Task: estimate the ML-r²SCAN result for ZrBi2SrO6 (No. 146) (evaluated at temperature T = 300 K).
Answer: lattice thermal conductivity κL 1.5 W/m-K